Surrogate-model predictions

Task: estimate the ML-HSE06 result for the Ba-C pair (Ba_Si–C_i) in low quartz (SiO2).
Answer: binding energy Eb ((Ba_Si-C_i)[0] from Ba_Si[-1] + C_i[+1], positive if bound) 3.92 eV

Q: What does estimated HSE06 give for the S-Cl pair (S_N–Cl_i) in GaN?
A: The binding energy Eb (n-type limit, EF = Ec, positive if bound) is 0.58 eV.

Q: What does ML-predicted HSE06 give for N_i migration in 4H-SiC (q = +2)?
A: The migration barrier is 2.27 eV.

Task: estimate the ML-estimated HSE06 result for v_Ga-mediated La_Ga diffusion in β-Ga2O3 (q = -3).
Answer: migration barrier 2.49 eV

Task: estimate the ML-estimated HSE06 result for v_Zr-mediated Al_Zr diffusion in tetragonal ZrO2 (q = -5).
Answer: migration barrier 2.61 eV

Q: What does surrogate HSE06 give for interstitial C next to interstitial Mn in C in Fd-3m?
A: The binding energy Eb ((C_i-Mn_i)[0] from C_i[0] + Mn_i[0], positive if bound) is 5.68 eV.

Task: estimate the ML-estimated HSE06 result for Ga on P's site next to Mo on In's site in zinc-blende InP in F-43m (remark: shallow levels aren't counted).
Answer: E(+3/+2) - E_VBM 0.08 eV

Q: What does ML-predicted HSE06 give for the In-O pair (InSi–OSi) in Si?
A: The binding energy Eb ((In_Si-O_Si)[0] from In_Si[-1] + O_Si[+1], positive if bound) is 1.78 eV.

Task: estimate the surrogate HSE06 result for the Cd-Y pair (CdHf–YHf) in orthorhombic HfO2 in Pca21.
Answer: binding energy Eb ((Cd_Hf-Y_Hf)[-1] from Cd_Hf[0] + Y_Hf[-1], positive if bound) 0.44 eV